magnesium in cobalt at 600 K was studied in ML-DFT-r2SCAN, where its grain boundary segregation free energy equals -0.53 eV. Within ML-r²SCAN+rVV10, the (101) surface of Th3SbAs3 (P-4) (from the bulk band edges) is found to have a valence band maximum below the vacuum level of 4.49 eV.